Surrogate-model predictions

{"compound": "HfSiO4", "space_group": "I41/amd", "system": "nearest-neighbor pair of a sodium atom at an interstitial site and phosphorus at a hafnium site", "method": "estimated HSE06", "binding energy (positive if they attract) (P_Hf(-1) + Na_i(+1) → P_Hf–Na_i(0)) [eV]": 1.46}
{"compound": "fluorite-type CoSi2", "system": "Cu_Si + V_Si complex", "method": "ML-predicted r2SCAN", "migration barrier [eV]": 1.71}
{"compound": "β-Si3N4", "system": "complex of beryllium in place of one silicon atom and silicon on the nitrogen site", "method": "ML-HSE06", "remark": "shallow levels aren't counted", "thermodynamic +3/+2 level above the valence band [eV]": 1.05}
{"compound": "BN", "space_group": "F-43m", "system": "Cu_i defect as a nearest neighbour of one Mo atom in place of a host B atom", "method": "ML-predicted HSE06", "remark": "shallow levels aren't counted", "transition level above valence band (+2/+1) [eV]": 2.85}
{"compound": "fcc Al", "system": "vacancy-mediated Te_Al (V_Al partner)", "method": "estimated r2SCAN", "diffusion barrier [eV]": 0.93}
{"compound": "HfZrO4", "space_group": "Pc", "system": "complex of Be in place of one Zr atom and substitutional Ta on the Zr sublattice, an ordered alloy", "method": "ML-estimated HSE06", "charge-conserving binding energy for Be_Zr(+1) + Ta_Zr(+1) → Be_Zr–Ta_Zr(+2) [eV]": 0.21}
{"compound": "β-Ga2O3", "system": "Be_Ga-Lu_Ga complex", "method": "surrogate HSE06", "remark": "shallow levels aren't counted", "ε(0/-1) referenced to the valence band edge [eV]": 1.23}
{"compound": "diamond (C)", "system": "complex of beryllium on the carbon site and an extra, interstitial iron atom", "method": "ML-estimated HSE06", "remark": "shallow levels aren't counted", "+2/+1 level, VBM-referenced [eV]": 0.26}
{"compound": "4H-SiC", "system": "1NN complex of interstitial Fe with interstitial H", "method": "ML-HSE06", "complex binding energy for total charge +1 [eV]": 1.3}
{"compound": "wurtzite AlN", "system": "single P atom replacing N and As occupying one N site on neighbouring sites", "method": "ML-estimated HSE06", "remark": "shallow levels aren't counted", "E(+3/+2) − E_VBM [eV]": 0.37}
{"compound": "MoS2", "system": "0 state of O in interstitial configuration, bulk 2H", "method": "ML-r2SCAN", "diffusion barrier [eV]": 1.36}
{"compound": "rhombohedral LaAlO3", "space_group": "R-3c", "system": "Hf_Al substitution next to Sn on the Al site", "method": "ML-estimated HSE06", "complex binding energy for total charge +2 [eV]": -0.09}
{"compound": "alpha-quartz SiO2", "system": "Li interstitial beside a K interstitial", "method": "ML-estimated HSE06", "binding energy of the complex formed via K_i(-1) + Li_i(+1) → K_i–Li_i(0) [eV]": 2.09}
{"compound": "monoclinic ZrO2", "space_group": "P21/c", "system": "Cd_Zr-Ga_Zr pair", "method": "surrogate HSE06", "remark": "shallow levels aren't counted", "energy of the 0/-1 transition above the valence band top [eV]": 0.93}
{"compound": "α-Al2O3", "system": "extra, interstitial Fe atom beside a Ga atom occupying an Al site", "method": "ML-predicted HSE06", "remark": "shallow levels aren't counted", "+3/+2 level relative to the VBM [eV]": 1.54}
{"compound": "2H-WSe2", "space_group": "P63/mmc", "system": "complex of Hf at a site normally held by W and the Mg-on-W substitution at nearest-neighbour separation", "method": "ML-predicted HSE06", "remark": "shallow levels aren't counted", "-1/-2 ionization level above the VBM [eV]": 0.74}